Machine-learning estimates for materials that may not exist (not calculations).

With ML-r²SCAN+rVV10 with HSE06 band edges, we obtain for monolayer GaS on ZrSiTe (remark: this method failed a lab check) a barrier height ΦBn of 1.33 eV.
Calculations on the indium(101)–1L-α-In2Se3 (tetrahedral indium down) interface with ML-r²SCAN+rVV10 with HSE06 band edges (remark: this method failed a lab check) yield a barrier height ΦBn of 0.15 eV.
With ML-r²SCAN+rVV10 with HSE06 band edges, we obtain for the Ta2Se–1L-MoSSe (Se side down) interface (remark: this method failed a lab check) a barrier height ΦBn of 0.41 eV.
With ML-r²SCAN+rVV10 with HSE06 band edges, we obtain for the graphite–1L-WSi2N4 interface (remark: this method failed a lab check) a barrier height ΦBn of 1.62 eV.
With ML-r²SCAN+rVV10 with HSE06 band edges, we obtain for monolayer WSe2 on VS2 (remark: this method failed a lab check) a barrier height ΦBn of 1.75 eV.
Calculations on the zirconium ditelluride–1L-ZrSe2 interface with ML-r²SCAN+rVV10 with HSE06 band edges (remark: this method failed a lab check) yield a barrier height ΦBn of 0.26 eV.
Calculations on the thallium(10-10)–1L-ZrS2 interface with ML-r²SCAN+rVV10 with HSE06 band edges (remark: this method failed a lab check) yield a barrier height ΦBn of 0.28 eV.
With ML-r²SCAN+rVV10 with HSE06 band edges, we obtain for the antimony(01-12)–1L-GaSe interface (remark: this method failed a lab check) a barrier height ΦBn of 0.86 eV.
Calculations on the copper(100)–1L-BiOBr interface with ML-r²SCAN+rVV10 with HSE06 band edges (remark: this method failed a lab check) yield a barrier height ΦBn of -0.51 eV.
Calculations on the gold(110)–1L-HfSe2 interface with ML-r²SCAN+rVV10 with HSE06 band edges (remark: this method failed a lab check) yield a barrier height ΦBn of 0.23 eV.
With ML-r²SCAN+rVV10 with HSE06 band edges, we obtain for the nickel(100)–1L-SnS2 interface (remark: this method failed a lab check) a barrier height ΦBn of 0.65 eV.
Calculations on monolayer GaTe on RuAl(110) with ML-r²SCAN+rVV10 with HSE06 band edges (remark: this method failed a lab check) yield a barrier height ΦBn of 0.79 eV.
With ML-r²SCAN+rVV10 with HSE06 band edges, we obtain for the iridium(111)–1L-SnO interface (remark: this method failed a lab check) a barrier height ΦBn of 1.73 eV.
Calculations on the niobium disulfide–1L-phosphorene interface with ML-r²SCAN+rVV10 with HSE06 band edges (remark: this method failed a lab check) yield a barrier height ΦBn of 1.34 eV.
Calculations on monolayer MoSSe (Se side down) on HfSiS with ML-r²SCAN+rVV10 with HSE06 band edges (remark: this method failed a lab check) yield a barrier height ΦBn of 1.17 eV.
With ML-r²SCAN+rVV10 with HSE06 band edges, we obtain for monolayer HfS2 on RuAl(110) (remark: this method failed a lab check) a barrier height ΦBn of 0.46 eV.